GaHfN2 in P2/m
functional: ML-r²SCAN+rVV10
κL (avg., isotopically pure, 300 K, r2SCAN-BTE): 15 W/mK

O12TiV4 in P-1, 300 K
functional: ML-r²SCAN+rVV10
κ_lat without phonon-isotope scattering: 2.8 W/mK

CaClO3V in P-4, 300 K
functional: ML-DFT (r2SCAN)
κ_lat without phonon-isotope scattering: 1.7 W/mK

Al2CuO6Te in C2/m, 300 K
functional: ML-r²SCAN+U
κ_lat without phonon-isotope scattering: 12 W/mK

Li6WN4 (lithium nitridotungstate) in P4_2/nmc, 300 K
functional: ML-DFT (r2SCAN)
κ_lat without phonon-isotope scattering: 10 W/mK

As24GaLi6NaRb2 in Ibam
functional: ML-DFT (r2SCAN)
κL (avg., isotopically pure, 300 K, r2SCAN-BTE): 0.5 W/mK

LiSi2B in Cc
functional: ML-DFT (r2SCAN)
κL (avg., isotopically pure, 300 K, r2SCAN-BTE): 13 W/mK

K3As in P321
functional: ML-r²SCAN+rVV10
κL (avg., isotopically pure, 300 K, r2SCAN-BTE): 0.6 W/mK

SbB3O6 in C2, at 300 K
functional: ML-DFT (r2SCAN)
κ_lat without phonon-isotope scattering: 5 W/mK

Ba2SrSeO6 in Fm-3m, at 300 K
functional: ML-DFT (r2SCAN)
κ_lat without phonon-isotope scattering: 3 W/mK

B2Ba2Mg2S10Te in Cmce, 300 K
functional: ML-DFT (r2SCAN)
κ_lat without phonon-isotope scattering: 0.9 W/mK

Ga5P3Te3 in Cm, 300 K
functional: ML-r²SCAN+rVV10
κ_lat without phonon-isotope scattering: 9 W/mK

EuGeLi7O11Ti2 in Pnma, 300 K
functional: ML-DFT (r2SCAN)
κ_lat without phonon-isotope scattering: 3 W/mK

Br30C5Cs21N5Rb14 in Pc
functional: ML-DFT (r2SCAN)
κL (avg., isotopically pure, 300 K, r2SCAN-BTE): 0.27 W/mK

AlK2ScTe4 in C2/m, 300 K
functional: ML-DFT (r2SCAN)
κ_lat without phonon-isotope scattering: 1.1 W/mK

Co14Mn7O24Pb3 in C2
functional: ML-DFT (r2SCAN)
κL (avg., isotopically pure, 300 K, r2SCAN-BTE): 2.5 W/mK